Properties predicted by machine learning for real and hypothetical materials (not first-principles results):

ML-r2SCAN+U+rVV10 run on CrLiO6Te2 (space group P3, No. 143) finished: G = 32 GPa
ML-GGA-PBEsol run on MnPa3Sb2Y3 (space group P-62m, No. 189) finished: predicted band-gap energy = 0.0 eV
ML-r2SCAN+U+rVV10 and HSE06 run on Co2Cu3O13S2Sc (space group Cc, No. 9) finished: static k value = 11
ML-r2SCAN+rVV10 run on Ag3CsRb2Te9Zr3 (space group Cmc2_1, No. 36) finished: bulk elastic modulus = 25 GPa
ML-r²SCAN run on a-ZrO2–Pb3Bi interface (remark: a learned potential made the glass) finished: work of adhesion Wad for rigid separation = 0.2 J m-2
ML-r2SCAN with HSE06's shift run on amorphous (La2O3)0.486(Nb2O5)0.315(BaO)0.198 (remark: a learned potential made the glass; this method failed a lab check) finished: predicted E_Tauc = 4.8 eV
ML-r2SCAN with HSE06's shift run on amorphous Al43Zr31Mo19Ba7 oxide (remark: a learned potential made the glass; this method failed a lab check) finished: predicted E_Tauc = 4.1 eV
ML-r²SCAN run on BaO7U2 (space group I4_1/amd, No. 141) finished: static k value = 17